ML estimates:

[ML-HSE06] Nb₄CaLi₂O₈ (P2/m, monoclinic): high-frequency dielectric constant ε_∞ = 7.49
[ML-HSE06, on the structure from r2SCAN] Ga3SiP3CN8 (P1): ε_∞ (HSE06) = 4.62
[ML-r²SCAN] NaBaAlWO6 (P42/mmc): high-frequency dielectric constant ε_∞ (r2SCAN) = 4.41
[ML-r2SCAN+U and HSE06] MnSr₂O₃ (C2/c, monoclinic): high-frequency dielectric constant ε_∞ = 3.73
[ML-r²SCAN] SnNbP₂O₈ (P3̄, trigonal): high-frequency dielectric constant ε_∞ = 3.64
[ML-HSE06] GaWO4Cl (P4/nmm): high-frequency dielectric constant ε_∞ = 3.16
[ML-r²SCAN] ScCdF₅ (C2/c, monoclinic): high-frequency dielectric constant ε_∞ = 2.32
[ML-r2SCAN and r2SCAN+rVV10] ZrWO4 (P-1): high-frequency dielectric constant ε_∞ = 6.94
[ML-HSE06] V₃Ba₂O₉ (Cc, monoclinic): high-frequency dielectric constant ε_∞ = 3.76
[ML-r²SCAN] K2NaZnB5O10 (C2/c): high-frequency dielectric constant ε_∞ (r2SCAN) = 2.39
[ML-r2SCAN and r2SCAN+rVV10] Ba₂AsCl (R3̄m, rhombohedral): high-frequency dielectric constant ε_∞ = 5.30
[ML-r2SCANh] FeCdCrRb₄O₉ (Pm, monoclinic): high-frequency dielectric constant ε_∞ = 2.86